{"formula": "Pm-3m ScPt(110) on Pnma Sr2Si(010)", "xc": "ML-r2SCAN+rVV10 with HSE06 band edges", "remark": "this method failed a lab check", "Schottky barrier height for holes [eV]": 0.42}
{"formula": "As2S3", "sg": "Pbcn", "case": "(100) surface, from the bulk band edges", "xc": "ML-r²SCAN", "EA [eV]": 4.04}
{"formula": "copper cobalt iron fluoride (CuCoFeF6)", "sg": "P42nm, tetragonal", "xc": "ML-r2SCAN+U", "frequency of the highest longitudinal optical (LO) mode at the Γ point [1/cm]": 522}
{"formula": "Y2Au7Ga12", "sg": "P-3", "xc": "ML-r²SCAN", "cohesive energy Ec [eV per atom]": 3.53}
{"formula": "scandium fluoride (ScF3)", "sg": "P-3c1, trigonal", "case": "T/K = 300", "xc": "ML-r²SCAN", "heat-capacity-weighted mean anharmonic linewidth relative to frequency (%)": 4.91}
{"formula": "Fe4ZnAl3 intermetallic", "sg": "P4/mmm, tetragonal", "xc": "ML-r²SCAN", "luminous transmittance of a 10 nm thick film [%]": 26.6}
{"formula": "Ti2C", "sg": "R-3m", "xc": "ML-r²SCAN", "DOS at the Fermi level [per eV per atom]": 0.642}
{"formula": "ScMgPt14", "sg": "P4/mmm", "xc": "ML-r²SCAN", "luminous transmittance of a 10 nm thick film [%]": 19.2}
{"formula": "barium zinc nickel telluride (Ba6ZnNiTe8)", "sg": "P4/mmm, tetragonal", "case": "T/K = 300", "xc": "ML-r2SCAN+U", "lattice thermal conductivity at a grain size of 100 nm [W/m-K]": 0.88}
{"formula": "cubic CdF2(111)/tetragonal Bi2O2Se(101) stack", "xc": "ML-r2SCAN+rVV10", "potential step due to the interface dipole [eV]": 0.60}
{"formula": "Ti10ZnFe3Ni3 intermetallic", "sg": "C2/m, monoclinic", "xc": "ML-r²SCAN", "bulk modulus of elasticity [GPa]": 128}
{"formula": "Sr2SnPt3", "sg": "R-3m", "xc": "ML-r²SCAN", "Im ε_inter at ħω = 3 eV": 6.61}
{"formula": "indium neodymium hafnium oxide (In3NdHf4O14)", "sg": "R-3m, rhombohedral", "xc": "ML-r²SCAN", "remark": "4f moments left out", "total magnetic moment per atom [μ_B/atom]": 0.000}
{"formula": "Au2GeSi", "sg": "P2", "xc": "ML-r²SCAN", "DOS at the Fermi level [per eV per atom]": 0.163}
{"formula": "ZnMgSn intermetallic", "sg": "P63mc, hexagonal", "xc": "ML-r²SCAN", "predicted Eg (with SOC) [eV]": 0.00}
{"formula": "Rb2TlSbBr6", "sg": "Fm-3m, cubic", "xc": "ML-r²SCAN", "band gap Eg neglecting spin-orbit coupling (r2SCAN) [eV]": 1.14}